Calculated results with some random noise added

Task: estimate the approximate HSE06 result for Zn substituting for Al adjacent to Hf substituting for Al in wurtzite AlN [P63mc] (remark: at or just beyond a band edge in HSE06).
Answer: transition level above valence band (-1/-2) 6.88 eV

Q: What does approximate HSE06 give for Y replacing a Hf atom paired with interstitial Cu in monoclinic HfO2?
A: The energy of the 0/-2 transition above the valence band top is 4.88 eV.

Q: What does approximate HSE06 give for sulfur at an oxygen site beside nitrogen in place of one oxygen atom in monoclinic Ga2O3?
A: The thermodynamic +3/+1 level above the valence band is 1.37 eV.

Q: What does approximate HSE06 give for Al substituting for B with a single Al atom replacing B as its nearest neighbour in hexagonal BN (remark: Al_B–Al_B(0) has rearranged away from the named sites)?
A: The +1/0 level, VBM-referenced is 0.24 eV.